InCrF6 (Fm-3m), (210) surface, from the bulk band edges by ML-r2SCAN → ionization energy 8.54 eV
MgFePd4 (I-4m2) by ML-r2SCAN → plasma frequency 4.46 eV
fcc copper, dilute limit of Si doping by ML-r2SCAN → heat of solution from its element -0.22 eV
SnTe (tin telluride) (Pnma), Ga-for-Sn substitution by ML-DD-RSH-CAM (remark: further charges may be stable) → transition level above valence band (0/-1) 0.05 eV
amorphous Se0.46S0.25Ga0.17As0.12 by ML-r²SCAN+D3 (remark: a learned potential made the glass) → estimated gap without tail states 1.48 eV
(0001)-oriented YMn3Cu2 surface (P6/mmm) by ML-r2SCAN → work function 3.66 eV
Hf3IrN (Cmcm) by ML-r2SCAN → formation energy -1.30 eV per atom
(010)-oriented Ca8Zn3 surface (P-1) by ML-r2SCAN → work function 2.81 eV
okayamalite (Ca2SiB2O7) by ML-HSE06 → electronic permittivity 2.92
BaGe4O9 (barium tetragermanate) (C2) by ML-HSE06 → estimated band gap 5.15 eV
Sr2BaUO6 (P21/c) by ML-r2SCAN → mean lattice thermal conductivity with one isotope of each element at 300 K by the Boltzmann equation in r2SCAN 1.73 W/(m K)
BS2 (P21/c), F on S's site by ML-r²SCAN+rVV10 with HSE06 band edges (remark: further charges may be stable) → transition level above valence band (0/-1) 1.62 eV